Formula, Method, Remark, Schottky barrier to the conduction band [eV]
MgAg (100) [Pm-3m]/InAs (110) [F-43m] contact, ML-r²SCAN+rVV10 with HSE06 band edges, this method failed a lab check, -0.33
W (111) [Im-3m]/BaAl2O4 (0001) [P6322] contact, ML-r²SCAN+rVV10 with HSE06 band edges, this method failed a lab check, 1.26
NbRu (111) [P4/mmm]/AlInN2 (010) [Pmc21] [wurtzite (10-10)] contact, ML-r²SCAN+rVV10 with HSE06 band edges, this method failed a lab check, 0.40
PrCd (100) [Pm-3m]/Si (100) [Fd-3m] contact, ML-r²SCAN+rVV10 with HSE06 band edges, this method failed a lab check; 4f levels left out, 0.40
Zr2Ni (101) [I4/mcm]/ZnSiN2 (010) [Pna21] contact, ML-r²SCAN+rVV10 with HSE06 band edges, this method failed a lab check, 2.10
In (101) [I4/mmm]/NaBr (100) [Fm-3m] contact, ML-r²SCAN+rVV10 with HSE06 band edges, this method failed a lab check, 2.11
Ir (100) [Fm-3m]/BN (0001) [P63/mmc] contact, ML-r²SCAN+rVV10 with HSE06 band edges, this method failed a lab check, 3.64
Ac (111) [Fm-3m]/PtS (101) [P42/mmc] contact, ML-r²SCAN+rVV10 with HSE06 band edges, this method failed a lab check, 0.62
Nb21S8 (110) [I4/m]/KAuO2 (010) [Pmmm] contact, ML-r²SCAN+rVV10 with HSE06 band edges, this method failed a lab check, 0.62
Nb (111) [Im-3m]/YSF (0001) [P63/mmc] contact, ML-r²SCAN+rVV10 with HSE06 band edges, this method failed a lab check, 0.56
Sr2Nb5O9 (001) [P4/mmm]/ZnTe (100) [F-43m] contact, ML-r²SCAN+rVV10 with HSE06 band edges, this method failed a lab check, 0.56
"HfSi (001) [Pnma]/BaGeO3 (001) [P212121] contact, lattice match 2", ML-r²SCAN+rVV10 with HSE06 band edges, this method failed a lab check, 0.48
RuAl (100) [Pm-3m]/Sr3P2O8 (0001) [R-3m] contact, ML-r²SCAN+rVV10 with HSE06 band edges, this method failed a lab check, 3.42
I4/mcm Pt3Ge(112) on Fm-3m CsF(100), ML-r²SCAN+rVV10 with HSE06 band edges, this method failed a lab check, 2.96
Ti (10-10) [P63/mmc]/BaGeO3 (001) [P212121] contact, ML-r²SCAN+rVV10 with HSE06 band edges, this method failed a lab check, 0.27
Nb4O5 (201) [P42/nmc]/Si (111) [Fd-3m] contact, ML-r²SCAN+rVV10 with HSE06 band edges, this method failed a lab check, 0.45
VH2 (111) [Fm-3m]/AlF3 (0001) [R-3c] contact, ML-r²SCAN+rVV10 with HSE06 band edges, this method failed a lab check, 3.10
Co (10-11) [P63/mmc]/LiBr (110) [Fm-3m] contact, ML-r²SCAN+rVV10 with HSE06 band edges, this method failed a lab check, 2.60
Au (100) [Fm-3m]/MgRh2O4 (100) [Fd-3m] contact, ML-r²SCAN+rVV10 with HSE06 band edges, this method failed a lab check, 1.69
P213 CoSi(110) on P212121 BeO2H2(011), ML-r²SCAN+rVV10 with HSE06 band edges, this method failed a lab check, 2.73
TiW (100) [Fd-3m] [bcc (100)]/RbNdS2 (10-14) [R-3m] contact, ML-r²SCAN+rVV10 with HSE06 band edges, this method failed a lab check; 4f levels left out, 0.32
Nb (110) [Im-3m]/Cu2SiS3 (010) [Cc] contact, ML-r²SCAN+rVV10 with HSE06 band edges, this method failed a lab check, 1.18
Fe (100) [Im-3m]/BaF2 (110) [Fm-3m] contact, ML-r²SCAN+rVV10 with HSE06 band edges, this method failed a lab check, 2.11
Ti3O (0001) [P-31c]/Cu2SnS3 (010) [Cc] contact, ML-r²SCAN+rVV10 with HSE06 band edges, this method failed a lab check, -0.16
TmMg (100) [Pm-3m]/Cu2HgGeS4 (001) [I-42m] contact, ML-r²SCAN+rVV10 with HSE06 band edges, this method failed a lab check; 4f levels left out, 0.51
"Fd-3m SrPd2(100) on C2/c ZnGeO3(110), fit 2", ML-r²SCAN+rVV10 with HSE06 band edges, this method failed a lab check, 0.16
P-3m1 Sb2Te(0001) on P-3m1 La2O3(0001), ML-r²SCAN+rVV10 with HSE06 band edges, this method failed a lab check, 3.29
Au (100) [Fm-3m]/AgCd2GaS4 (100) [Pmn21] contact, ML-r²SCAN+rVV10 with HSE06 band edges, this method failed a lab check, 0.86
P6/mmm YSi2(10-10) on Cmcm CaPtO3(110), ML-r²SCAN+rVV10 with HSE06 band edges, this method failed a lab check, 1.97
CuAl (11-2) [C2/m]/Ba2ZrS4 (001) [I4/mmm] contact, ML-r²SCAN+rVV10 with HSE06 band edges, this method failed a lab check, -0.69
PdCoO2 (01-12) [R-3m]/RbErO2 (10-14) [R-3m] contact, ML-r²SCAN+rVV10 with HSE06 band edges, this method failed a lab check; 4f levels left out, 3.08
NiSi (111) [Pnma]/Bi2Te2Se (0001) [R-3m] contact, ML-r²SCAN+rVV10 with HSE06 band edges, this method failed a lab check, -0.76